{"compound": "C6H6NO8PrZr", "space_group": "P-1", "method": "ML-r²SCAN+rVV10", "valence-band separation Ev1 − Ev2 [eV]": 0.054}
{"compound": "CsH2F3", "space_group": "C2/c", "method": "ML-r²SCAN+rVV10", "valence-band separation Ev1 − Ev2 [eV]": 0.002}
{"compound": "LiCuZrSe3 (lithium copper zirconium selenide)", "space_group": "P21/m", "method": "ML-r²SCAN", "valence-band separation Ev1 − Ev2 [eV]": 0.257}
{"compound": "RbLiCd3S4 (rubidium lithium cadmium sulfide)", "space_group": "I-4c2", "method": "ML-r²SCAN", "valence-band separation Ev1 − Ev2 [eV]": 0.004}
{"compound": "Te32H40Cl4N2Mn", "space_group": "P-1", "method": "ML-r²SCAN+rVV10", "valence-band separation Ev1 − Ev2 [eV]": 0.098}
{"compound": "ZrP2O7", "space_group": "P21", "method": "ML-r²SCAN", "valence-band separation Ev1 − Ev2 [eV]": 0.003}
{"compound": "KEuPdO3 (potassium europium palladium oxide)", "space_group": "C2/m", "method": "ML-r²SCAN", "valence-band separation Ev1 − Ev2 [eV]": 0.009}
{"compound": "Tl2HgCl8 (thallium mercury chloride)", "space_group": "Pc", "method": "ML-r²SCAN+rVV10", "valence-band separation Ev1 − Ev2 [eV]": 0.004}
{"compound": "BiGaTiS5 (bismuth gallium titanium sulfide)", "space_group": "P21/c", "method": "ML-r²SCAN+rVV10", "valence-band separation Ev1 − Ev2 [eV]": 0.040}
{"compound": "La2UN4 (lanthanum uranium nitride)", "space_group": "Pbam", "method": "ML-r²SCAN", "valence-band separation Ev1 − Ev2 [eV]": 0.035}
{"compound": "C15H14Te3", "space_group": "Pc", "method": "ML-r²SCAN+rVV10", "valence-band separation Ev1 − Ev2 [eV]": 0.007}
{"compound": "RbUVS6 (rubidium uranium vanadium sulfide)", "space_group": "P312", "method": "ML-r²SCAN+rVV10", "valence-band separation Ev1 − Ev2 [eV]": 0.263}